Estimated by a model fitted to DFT

compound, theory, separation work [J m⁻²]
ThRh3 (100) [Pm-3m] deposited on Ag2F (01-11) [P-3m1], ML-predicted r2SCAN+rVV10, 2.27